Output of a DFT surrogate for possibly hypothetical materials (not first-principles results)

Ba3Cu4In4 (I4/mmm) by ML-r²SCAN -> plasma frequency 3.69 eV
La₂SiAg (C2/m) by ML-r²SCAN -> plasma frequency 2.02 eV
NiCu₆Ga (I4/mmm) by ML-r²SCAN -> plasma frequency 6.90 eV
Ac₃BiN₄ (P4/mmm) by ML-r²SCAN -> plasma frequency 1.48 eV
SrZr3Sc5Al13 (R-3m) by ML-r²SCAN -> plasma frequency 2.56 eV
Sc₂Ga₄Co₃TePd₈ (Ima2) by ML-r²SCAN -> plasma frequency 2.51 eV
Ti₃PtC (Imma) by ML-r²SCAN -> plasma frequency 2.39 eV
MnIr₂Be (Fm-3m) by ML-r²SCAN -> plasma frequency 4.63 eV
Hf₂ZnN (P6₃/mmc) by ML-r²SCAN -> plasma frequency 4.06 eV
FeIrPdSn (F-43m) by ML-r²SCAN -> plasma frequency 5.39 eV
Mn₃Zn (Cmmm) by ML-r²SCAN -> plasma frequency 4.13 eV
Th₆Cd₉Ni₃Hg (P6₃/mmc) by ML-r²SCAN -> plasma frequency 2.38 eV
YRh₂ZnC (P4/mmm) by ML-r²SCAN -> plasma frequency 4.15 eV
Ir₆Bi₅S₂ (R-3m) by ML-r²SCAN -> plasma frequency 2.70 eV
Ni₃Co (Pnma) by ML-r²SCAN -> plasma frequency 5.66 eV
CeZn₄Si₂ (Cmmm) by ML-r²SCAN -> plasma frequency 4.28 eV
Y₃Zr₇Cu₂Pd (Cmc2₁) by ML-r²SCAN -> plasma frequency 1.99 eV
ErPd₆PtS₈ (C2/m) by ML-r2SCAN+rVV10, from the Fermi surface -> mean intraband plasma frequency 1.69 eV
Zr₂Nb (P-3m1) by ML-r²SCAN -> plasma frequency 5.12 eV
SiPd2Se3 (P21/m) by ML-r2SCAN+rVV10 -> plasma frequency 2.60 eV
La₂Cu₇ (R-3m) by ML-r²SCAN -> plasma frequency 3.38 eV
SmLu2Bi3 (P-3m1) by ML-r2SCAN+rVV10 -> plasma frequency 2.28 eV
TiNi₄Cd (Cmmm) by ML-r²SCAN -> plasma frequency 3.42 eV
Rh₄Cu₂GaTe (P4/mmm) by ML-r²SCAN -> plasma frequency 4.02 eV